| formula | space group | system | theory | remark | result |
|---|---|---|---|---|---|
| F6HfZn | R-3, #148 | - | ML-DFT-r2SCAN | - | ion-clamped dielectric constant 2.21 |
| Gd2GeO5 | C2/c, #15 | - | ML-DFT-r2SCAN | without LO-TO splitting | ω_max(Γ) 824 cm^-1 |
| Co2HfMoSi2 | Pmn21, #31 | - | ML-r2SCAN+rVV10 | - | enthalpy of formation -0.64 eV per atom |
| Cr(110) on Hf-terminated SrHfO3(010) (orthorhombic perovskite structure) | - | - | ML-r2SCAN+rVV10 | this method failed a lab check | separation work 1.75 J/m^2 |
| TiHoB3 | Cmcm | (010) surface | ML-DFT-r2SCAN | - | OH adsorption energy using the regularized-restored SCAN (r²SCAN) functional -2.37 eV |
| BaCl6F10Hg3K6Pb | Pbam, #55 | - | ML-DFT-HSE06 | - | ion-clamped dielectric constant 2.63 |
| Au2La8Ru | C2/m, #12 | - | ML-DFT-r2SCAN | - | shear elastic modulus 13.6 GPa |
| GeLa2Te4 | C2/m, #12 | F-for-Te substitution (FTe), under the most favorable growth conditions for the defect | ML-r2SCAN+rVV10 with HSE06 band edges | further charges may be stable | ΔHf (EF = E_VBM + Eg/2) 1.22 eV |
| orthorhombic BiNbO4(010)/tetragonal ZnGeP2(100) | - | - | ML-r2SCAN+rVV10 with HSE06 band edges | - | ΔEv (BiNbO4 relative to ZnGeP2) -2.05 eV |
| Hg5Zr3Mn2O15 | Cmm2 | - | ML-DFT-HSE06 | - | ion-clamped dielectric constant 5.82 |
| rhombohedral NaRhO2(0001)/orthorhombic InGaN2(100) [wurtzite (11-20)] | - | - | ML-r2SCAN+rVV10 with HSE06 band edges | - | ΔEv (NaRhO2 relative to InGaN2) 0.09 eV |
| Ba5As3F | R3 | (11-23) surface, from the bulk band edges | ML-r2SCAN+rVV10 | - | E_vac − E_VBM 2.74 eV |
| Na2GaF5 | Cmcm | - | ML-DFT-r2SCAN | - | effective mass of holes 9.1 m_e |
| Nb0.8Hf0.2O2.4 on 4H-SiC | - | - | ML-r2SCAN with hybrid band edges | a learned potential made the glass; this method failed a lab check | ΔEc (Nb0.8Hf0.2O2.4 relative to 4H-SiC) -0.13 eV |
| MoBi2O6 | P-1 | (102) surface | ML-r2SCAN+rVV10 | - | E_vac − E_VBM 6.52 eV |
| Ir(001) on In2O3(01−12) (corundum structure) | - | - | ML-r2SCAN+rVV10 | this method failed a lab check | separation work 2.36 J/m^2 |
| In(OH)3 (indium trihydroxide) | I-4c2, #120 | - | ML-DFT-r2SCAN | - | K0 93 GPa |
| SrO2 | C2/c | H on O's site | ML-DFT-HSE06 | further charges may be stable | E(+/0) - E_VBM 1.21 eV |
| Al5AsO10(010) surface | Pmn21, #31 | - | an ML model of the study of adsorption in HSE06+D4 (starting from r2SCAN's structures) | - | E_ads of OH (HSE06+D4) 1.33 eV |
| C8H6ZnCuO2 | P21/c, #14 | - | ML-r2SCAN+rVV10 | - | enthalpy of formation -0.21 eV per atom |
| crystalline Ta3HfC4/HfO2 interface | - | - | ML-DFT-r2SCAN | a learned potential made the glass | work per unit area to separate the interface without relaxation 2.02 J/m^2 |
| Ge16H16O5 | P21 | - | ML-DFT-HSE06 | - | estimated band gap 2.43 eV |
| Sc7GaP8 | F-43m | neutral Ga vacancy, Ga-rich | ML-r2SCAN+rVV10 | - | E_f 3.65 eV |
| Ga2Pd3S2 | R-3m, #166 | - | ML-DFT-HSE06 | - | estimated band gap 0.00 eV |
| FeInO8V2 | C2/m, #12 | - | ML-r2SCAN+U and HSE06 | - | static dielectric constant 13.0 |
| C17H15ClSe2S | P212121, #19 | - | ML-r2SCAN+rVV10 | - | effective mass of electrons 5.5 m_e |
| MgRh5Sn2Y2 | P4/mbm, #127 | - | ML-DFT-r2SCAN | - | plasma energy ħω_p 3.21 eV |
| YScO3 | Pnma | (101) surface, from the bulk band edges | ML-DFT-r2SCAN | - | E_vac − E_VBM 5.44 eV |
| Ba2Fe2Mg3Pt6Sn3 | C2/m, #12 | - | ML-DFT-r2SCAN | - | K0 83 GPa |
| Mo (molybdenum) | Im-3m, #229 | dilute Al dopant | ML-DFT-r2SCAN | - | impurity solution energy relative to its pure element -0.65 eV |
| MgBr2·2H2O | C2/m, #12 | - | ML-r2SCAN+rVV10 | - | effective mass of holes 1.67 m_e |
| La0.6Sc0.4O1.5 on monolayer MoTe2 | - | - | ML-r2SCAN with hybrid band edges | a learned potential made the glass; this method failed a lab check | ΔEc (La0.6Sc0.4O1.5 relative to MoTe2) 3.09 eV |